| Crystal | Space group | Case | Functional | Remark | Result |
|---|---|---|---|---|---|
| As₂GeSe₄ | R3̄m, #166 | As-site S (S_As) | an ML model of the study of a defect (r²SCAN+rVV10, against HSE06's band edges) | further charges may be stable | defect formation energy E_f (EF at midgap, most favorable chemical potentials) 0.55 eV |
| BaSi4O9 | P321 | interstitial H, in the growth that favours it most | ML-r²SCAN with HSE06 band edges | further charges may be stable | E_form (EF at midgap) 1.41 eV |
| Li3PSe4 | P63 | interstitial Se, in the growth that favours it most | ML-r²SCAN with HSE06 band edges | further charges may be stable | E_form (EF at midgap) 1.18 eV |
| ZnInAsTe | R3m | Si on Te's site, in the growth that favours it most | ML-r²SCAN+rVV10 with HSE06 band edges | further charges may be stable | E_form (EF at midgap) 1.79 eV |
| BaSr4Au2O8 | I4/mmm | Ca on Sr's site, in the growth that favours it most | ML-r²SCAN with HSE06 band edges | further charges may be stable | E_form (EF at midgap) 0.37 eV |
| Zn4SeS3 | Pmn21 | Ge on Se's site | an ML model of the study of a defect (r²SCAN+rVV10, against HSE06's band edges) | further charges may be stable | defect formation energy E_f (EF at midgap, most favorable chemical potentials) 2.44 eV |
| GeS2 | P21/c | Sb on Ge's site | an ML model of the study of a defect (r²SCAN+rVV10, against HSE06's band edges) | further charges may be stable | defect formation energy E_f (EF at midgap, most favorable chemical potentials) 1.17 eV |
| Ca₂Nb₂O₇ (calcium pyroniobate) | Cmc2₁, #36 | Nb self-interstitial (Nbᵢ), optimal growth conditions for forming the defect | ML-r²SCAN with HSE06 band edges | further charges may be stable | E_form (EF at midgap) -2.48 eV |
| CdGe₂P₄Zn | I4̄, #82 | Ge-site Bi (Bi_Ge) | an ML model of the study of a defect (r²SCAN, against HSE06's band edges) | further charges may be stable | defect formation energy E_f (EF at midgap, most favorable chemical potentials) 1.74 eV |
| AsBaSe₃ | P2₁/c, #14 | Se-site Bi (Bi_Se), optimal growth conditions for forming the defect | ML-r²SCAN+rVV10 with HSE06 band edges | further charges may be stable | E_form (EF at midgap) 2.14 eV |
| Al₄C₂SSe | I4̄, #82 | C-site Mg (Mg_C), optimal growth conditions for forming the defect | ML-r²SCAN with HSE06 band edges | further charges may be stable | E_form (EF at midgap) 3.59 eV |
| La₂MgO₆Pb | P2₁/c, #14 | O vacancy (V_O), optimal growth conditions for forming the defect | ML-r²SCAN with HSE06 band edges | further charges may be stable | E_form (EF at midgap) 1.46 eV |
| Ba2LaTaO6 | P21/c | Ti on Ta's site, in the growth that favours it most | ML-r²SCAN with HSE06 band edges | further charges may be stable | E_form (EF at midgap) 0.07 eV |
| Li₈P₂Te | I4₁md, #109 | Li self-interstitial (Liᵢ), optimal growth conditions for forming the defect | ML-r²SCAN with HSE06 band edges | further charges may be stable | E_form (EF at midgap) 0.28 eV |
| Mg₂V₂O₇ (magnesium pyrovanadate) | P2₁/c, #14 | vanadium-site Si (Si_V), optimal growth conditions for forming the defect | ML-r²SCAN with HSE06 band edges | further charges may be stable | E_form (EF at midgap) 1.05 eV |
| Li₂ZnBr₄ (lithium tetrabromozincate) | Cmmm, #65 | Li self-interstitial (Liᵢ), optimal growth conditions for forming the defect | ML-r²SCAN with HSE06 band edges | further charges may be stable | E_form (EF at midgap) 0.06 eV |
| AlAs₄Ga₂Sb | P1̄, #2 | Ga-site Mg (Mg_Ga), optimal growth conditions for forming the defect | ML-r²SCAN+rVV10 with HSE06 band edges | further charges may be stable | E_form (EF at midgap) 0.36 eV |
| BaF₈La₂ | R3̄, #148 | F vacancy (V_F), optimal growth conditions for forming the defect | ML-r²SCAN with HSE06 band edges | further charges may be stable | E_form (EF at midgap) -2.10 eV |
| InSe | P63/mmc | Sn on In's site | an ML model of the study of a defect (r²SCAN+rVV10, against HSE06's band edges) | further charges may be stable | defect formation energy E_f (EF at midgap, most favorable chemical potentials) 0.51 eV |
| ordered MgSe₀.₅S₀.₅ | Pmc2₁, #26 | Mg-site Li (Li_Mg) | an ML model of the study of a defect (r²SCAN, against HSE06's band edges, with one trapped carrier's self-interaction removed) | further charges may be stable | defect formation energy E_f (EF at midgap, most favorable chemical potentials) 0.27 eV |
| AgRb₂S₄Ta | Fddd, #70 | Ta vacancy (V_Ta), optimal growth conditions for forming the defect | ML-r²SCAN+rVV10 with HSE06 band edges | further charges may be stable | E_form (EF at midgap) 2.03 eV |
| Au₂O₄W | P1̄, #2 | W vacancy (V_W), optimal growth conditions for forming the defect | ML-r²SCAN with HSE06 band edges | further charges may be stable | E_form (EF at midgap) 2.86 eV |
| Ag3InGa2Se6 | I-4 | Tb on Ag's site | an ML model of the study of a defect (r²SCAN+rVV10, against HSE06's band edges) | further charges may be stable | defect formation energy E_f (EF at midgap, most favorable chemical potentials) 1.65 eV |
| Sc4In2O9 | P-3c1 | Sc vacancy, in the growth that favours it most | ML-r²SCAN with HSE06 band edges | further charges may be stable | E_form (EF at midgap) 2.28 eV |